Properties predicted by machine learning for possibly hypothetical materials (not calculations).

Calculations on Ti$_3$Lu in contact with amorphous Al$_2$O$_3$ with ML-r2SCAN (remark: a learned potential made the glass) yield a work per unit area to separate the interface without relaxation of 4.05 J/m2.
With ML-r2SCAN, we obtain for crystalline WZrN2 on amorphous HfSiO4 (remark: a learned potential made the glass) a work per unit area to separate the interface without relaxation of 0.96 J/m2.
With ML-r2SCAN, we obtain for crystalline SrTa in contact with amorphous Al$_2$O$_3$ (remark: a learned potential made the glass) a work per unit area to separate the interface without relaxation of 2.95 J/m2.
Calculations on crystalline Pt$_3$Ca in contact with amorphous Al$_2$O$_3$, with 4.5 interfacial O atoms per nm² with ML-r2SCAN (remark: a learned potential made the glass) yield a work per unit area to separate the interface without relaxation of 2.42 J/m2.
With ML-r2SCAN, we obtain for Fe in contact with amorphous ZrO$_2$ (remark: a learned potential made the glass) a work per unit area to separate the interface without relaxation of 2.35 J/m2.
Calculations on AgPb in contact with amorphous ZrO$_2$ with ML-r2SCAN (remark: a learned potential made the glass) yield a work per unit area to separate the interface without relaxation of 0.24 J/m2.
Calculations on crystalline WAuC$_2$ in contact with amorphous HfO$_2$ with ML-r2SCAN (remark: a learned potential made the glass) yield a work per unit area to separate the interface without relaxation of 1.32 J/m2.
Calculations on crystalline AlV in contact with amorphous Al$_2$O$_3$ with ML-r2SCAN (remark: a learned potential made the glass) yield a work per unit area to separate the interface without relaxation of 1.97 J/m2.
With ML-r2SCAN, we obtain for largely disordered Tl$_3$Sb in contact with amorphous Al$_2$O$_3$, with 7 interfacial O atoms per nm² (remark: a learned potential made the glass) a work per unit area to separate the interface without relaxation of 2.28 J/m2.
With ML-r2SCAN, we obtain for Ru$_3$W in contact with amorphous SiO$_2$ (remark: a learned potential made the glass) a work per unit area to separate the interface without relaxation of 1.01 J/m2.
Calculations on largely disordered Sr on amorphous Al2O3 with ML-r2SCAN (remark: a learned potential made the glass) yield a work per unit area to separate the interface without relaxation of 2.88 J/m2.
Calculations on Ti$_3$Y in contact with amorphous ZrO$_2$ with ML-r2SCAN (remark: a learned potential made the glass) yield a work per unit area to separate the interface without relaxation of 4.58 J/m2.